Learned estimates of DFT results for possibly hypothetical materials:

Formula; Symmetry; Functional; Mean sound velocity v_m [km/s]
AgInY; P4/nmm; ML-r2SCAN; 2.3
CrIn2O6Sc; P2_1/c; ML-r2SCAN+U; 4.2
GaHfIn2; I4/mmm; ML-r2SCAN; 2.7
CrFe6Pt; P4/mmm; ML-r2SCAN; 3.3
CaPt; R-3m; ML-r2SCAN+rVV10; 2.0
TiNb6Ru; I4/mmm; ML-r2SCAN; 2.7
MnN2SbSc4; P2/m; ML-r2SCAN+rVV10; 3.9
CuIr6W; Fm-3m; ML-r2SCAN; 3.4
Al4Hf5Ir; P4/mmm; ML-r2SCAN; 2.6
Cu6GaNi9Pd3; Pm; ML-r2SCAN; 3.0
CrFe2Ir2Pd; P-3m1; ML-r2SCAN; 3.0
BrNpO5; Pna2_1; ML-r2SCAN; 1.9